Task: estimate the ML-r²SCAN+rVV10 with HSE06 band edges result for cubic Ta3Al2C(100) on top of monoclinic ScAl3N4(010) [wurtzite (11-20)] (remark: this method failed a lab check).
Answer: electron Schottky barrier 2.1 eV